# Predictions of a model fitted to DFT for known or invented materials (not first-principles results)

At the ML-r²SCAN+rVV10 level, glassy silicon aluminum oxynitride (Al/(Si+Al) = 0.26, N/(N+O) = 0.23) (remark: a learned potential made the glass) shows a gravimetric density of 2.62 g/cm³.
At the ML-DFT-r2SCAN level, the (001) surface of K8V2O7(O2) (P1, #1) shows a surface energy of 0.31 J m-2.
According to ML-r²SCAN+rVV10, C32H28Cl2VN4 (P-1) has a ΔEf of -0.08 eV/atom.
At the ML-r²SCAN+rVV10 with HSE06 band edges level, YN(100) (Fm-3m) with a HfTe2(0001) (P-3m1) overlayer (remark: this method failed a lab check) shows an electron Schottky barrier of 0.69 eV.
According to ML-DFT-r2SCAN, the Ba3Ga2N4(11-1) surface (C2/c, #15) (from the bulk band edges) has an ionization potential (IP) of 2.05 eV.
According to ML-r²SCAN+rVV10, glassy Hf0.74Si0.19Ta0.07O2.04 (remark: a learned potential made the glass) has a gravimetric density of 7.96 g/cm³.
According to ML-DFT-r2SCAN, Cd4BeO5 (Pnnm) has a ΔEf of -1.48 eV/atom.
According to ML-DFT-r2SCAN, Ac2Mg2ScNb3GaC3 (P-6m2) has a bulk modulus of 89 GPa.
According to ML-DFT-r2SCAN, an isolated Cu impurity in Zr (P6_3/mmc, #194) has an enthalpy of dissolution of the solute from its elemental form of 0.58 eV.
According to ML-DFT-r2SCAN, Y6Mn4Al2Cu2Ru (P-1, #2) has a G-modulus of 38.6 GPa.
According to an ML model of a learned potential, glassy Te0.88Si0.12 has a specific mass of 5.29 g/cm³.
At the ML-RPBE level, the Ti2IrGa3(0001) surface (P6_3/mmc, #194) shows a RPBE ΔE_ads(*N) of -0.97 eV.
At the ML-r²SCAN+rVV10 level, the (0001) surface of Y4BS3 (P-3c1) shows a surface energy of 1.41 J m-2.
At the ML-r²SCAN+rVV10 level, glassy Se0.73Te0.23S0.04 (remark: a learned potential made the glass) shows a gravimetric density of 4.59 g/cm³.
At the ML-r²SCAN with HSE06's shift level, amorphous Nb42Y33Hf25 oxynitride with 50% N (remark: a learned potential made the glass; this method failed a lab check) shows a predicted Tauc optical gap of 3.07 eV.
According to ML-DFT-r2SCAN, SrPdSnGe2 (I4mm, #107) has a Drude plasma frequency of 5.07 eV.